Machine-learning estimates for possibly hypothetical materials (not first-principles results).

Within ML-r2SCAN, LaWB4 (space group P6/mmm) is found to have a plasma frequency ω_p of 5.22 eV.
Within ML-r2SCAN+rVV10, R-3c InBO3(10-11) on P4/nmm BaHCl(101) (remark: this method failed a lab check) is found to have a W_sep of 1.14 J/m2.
Within ML-r2SCAN, a (102) slab of B4NbRh (space group Immm, No. 71) is found to have a work function φ of 4.61 eV.
a-MgCN (atomic ratio Mg:C:N = 75:15:10, ρ = 2.428 g/cm³) was studied in ML-r2SCAN+rVV10 (remark: a learned potential made the glass), where its tensile modulus equals 74 GPa.
a-Ti18.4Al10.2Nb5.5O65.9 was studied in ML-r2SCAN (remark: a learned potential made the glass), where its ε(0) equals 21.4.
Within ML-r2SCAN, amorphous La16Ag21Se63 (remark: a learned potential made the glass) is found to have an ε(0) of 21.9.
Ni on Mg's site in MgZnSe2 (space group Pna21) was studied in ML-r2SCAN+rVV10 with HSE06 band edges (remark: further charges may be stable), where its trap level E_t − E_v (0/+1) equals 0.41 eV.
Zr8InAg2 (space group C2/m) was studied in ML-r2SCAN, where its G equals 35.1 GPa.
BiPd2Sb (space group P-6m2, No. 187) was studied in ML-r2SCAN+rVV10, where its G equals 30.4 GPa.
Within ML-r2SCAN with HSE06 band edges, Mn on Zn's site in Ca2ZnN2 (space group I4/mmm) (remark: further charges may be stable) is found to have a trap level E_t − E_v (-1/0) of 1.13 eV.
Within ML-HSE06, Ba2CoO4 (space group Cmce, No. 64) is found to have a predicted energy gap of 2.12 eV.
F-43m ZnS(110) on C2/m Nb2Se(001) was studied in ML-r2SCAN+rVV10 (remark: this method failed a lab check), where its W_sep equals 0.62 J/m2.
Within ML-r2SCAN, a (310) slab of O5SiW (space group I4/m, No. 87) is found to have a surface energy σ of 0.76 J/m2.
Within ML-r2SCAN, CuLaPtYb2Zn (space group P4/mmm, No. 123) is found to have a compression modulus of 64 GPa.
V(110) on LiGaO2(010) (β-NaFeO2 structure) was studied in ML-r2SCAN+rVV10 with HSE06 band edges, where its Φ_Bn equals 0.81 eV.
Pd6PtCu5 (space group P2/m) was studied in ML-r2SCAN, where its plasma frequency ω_p equals 4.79 eV.
Within ML-r2SCAN, the Mn3Ti/amorphous HfSiO4 interface (remark: a learned potential made the glass) is found to have a work of separation W_sep without relaxation of 2.28 J/m2.
The (100) surface of BaS (space group Fm-3m) was studied in ML-RPBE, where its H adsorption energy (RPBE) equals 1.47 eV.
Within ML-r2SCAN, Ge9N20V9 (space group P63/m, No. 176) is found to have a heat of formation of -0.65 eV per atom.
Within ML-HSE06, LiS3TlZr (space group Cmcm, No. 63) is found to have a heat of formation of -1.38 eV per atom.
Sb4TeS5 (space group Pmn21) was studied in ML-r2SCAN, where its electronic part of the relative permittivity at the r²SCAN level equals 13.5.
Within ML-r2SCAN, Ru3Nb on amorphous SiO2 (remark: a learned potential made the glass) is found to have a work of separation W_sep without relaxation of 1.20 J/m2.
Within ML-HSE06, IrO48Si21Sn2 (space group C2, No. 5) is found to have a predicted energy gap of 2.44 eV.
Within an ML model of a dielectric-dependent hybrid+SOC, LaYO3/Ba0.5Pb0.5Hf0.25Ti0.75O3 on La0.5Y0.5Sc0.5Lu0.5O3(001) (remark: this method failed a lab check) is found to have an electron barrier from LaYO3 into Ba0.5Pb0.5Hf0.25Ti0.75O3 of -3.52 eV.
Hf2Pd3Ti (space group Cmmm, No. 65) was studied in ML-r2SCAN, where its heat of formation equals -0.56 eV per atom.
Hf3Be2C4 (space group R-3m) was studied in ML-r2SCAN, where its electron-phonon resistivity at 300 K equals 15.3 μΩ·cm.
A (10-14) slab of Ag3AlLaNb3O12 (space group R-3c, No. 167) was studied in ML-r2SCAN, where its surface energy σ equals 1.00 J/m2.
Within ML-r2SCAN, a (010) slab of AgAl4Sr3 (space group Pmmn, No. 59) is found to have a work function φ of 2.17 eV.
Within ML-r2SCAN+rVV10, a (100) slab of ErIn4Rh (space group Pmma, No. 51) is found to have a work function φ of 4.30 eV.
A neutral Ge vacancy in FeGe2 (space group P6222) (Ge-rich) was studied in ML-r2SCAN, where its defect formation enthalpy ΔH_f equals 0.46 eV.
Within ML-r2SCAN with HSE06 band edges, Nb_Cs in CsF6Nb (space group R-3, No. 148) (remark: further charges may be stable) is found to have a trap level E_t − E_v (0/+1) of 6.32 eV.
Zr and Sc on each other's sites in Sc2ZrO5 (space group P21/c) (charge: 0) was studied in ML-r2SCAN, where its defect formation energy E_form of a closely spaced antisite pair equals 0.27 eV.